crystal	space group	case	theory	remark	result
AcInTeO6	No. 52	-	ML-r²SCAN	-	E_form -2.16 eV/atom
a-Nb0.57Bi0.43O2.07	-	-	ML-r²SCAN	a learned potential made the glass	dielectric constant κ (static) 28.4
a-Si0.13Sb0.14Se0.04S0.69	-	-	ML-r2SCAN+D3	a learned potential made the glass	predicted band gap excluding tail states 1.94 eV
Ca3B2S6	C2/c	B and Ca on each other's sites, charge: 0	ML-r²SCAN	-	defect formation energy E_form of a closely spaced antisite pair 3.67 eV
amorphous Zn86As14 oxide	-	-	ML-r2SCAN+rVV10	a learned potential made the glass	elastic modulus 84 GPa
InGaSe5	I222	-	ML-r2SCAN+D4	-	predicted VBM–CBM gap 1.36 eV
YGa2/diamond (110)	-	-	ML-r2SCAN with HSE06 band edges	this method failed a lab check	electron barrier height 4.14 eV
Ta21BiP3Pd2	No. 122	-	ML-r2SCAN+rVV10	-	bare plasma frequency ωpl 1.78 eV
Au (111)/CrSi2 (10-10) interface	-	-	ML-r2SCAN+rVV10 with HSE06 band edges	this method failed a lab check	electron barrier height 1.14 eV
InGaP2 (100) [zincblende (110)]/BaSrTi2O6 (100) [perovskite (110)] heterojunction	-	-	ML-r2SCAN+rVV10 with HSE06 band edges	-	hole barrier from the film into the substrate 3.04 eV
SrMg2As2	No. 164	strontium vacancy (V_Sr), Δμ at the growth limit of lowest defect ΔHf	ML-r2SCAN with HSE06 band edges	further charges may be stable	energy of defect formation with the Fermi level at the gap centre 1.18 eV
SrFe4Te5(103) surface	No. 71	from the bulk band edges	ML-HSE	-	IP 5.01 eV